Estimates, from a fitted model

# ML-estimated band gap [eV]; ML-estimated Young's modulus [GPa]; ML-estimated compression modulus [GPa]; ML-estimated melting point [K]
NiBr₃ 1.24 30 20.2 652
RbCl₀.₉₅F₀.₀₅ 8.29 20 17.1 942
MnBeGe2N4 3.08 250 189 1689
Ir₀.₀₂C₀.₉₈ 3.24 460 218 2117
Ba₂O₃ 3.51 77 72 1613
KP₂₄.₉₅Mn₀.₀₅O₃₉ 4.47 27 16.2 563
GaAgBa₄Se₆ 2.31 55 42.4 1454
SnCdSrTe₄ 1.03 33 24.3 1057
Cu₀.₆₇₅Tl₀.₀₇₅Ag₀.₂InTe₂ 0.92 45 37.8 977
AlGaCdS₄ 3.70 60 46.7 1402
InZnLiTe₃ 1.85 37 32.1 1026
Al₀.₅₈Ga₀.₄₂N 4.71 300 205 2345
Nb₀.₈Si₀.₂Se₂ (space group P3̄m1) 0.51 71 54 1488
SnCu₂CaSe₄ 1.50 45 44.9 1088
LuP₀.₈Nb₀.₂O₄ 4.87 170 152 1974
Er₉Ce₁₀O₂₇ (space group C2/m) 2.66 160 140 2539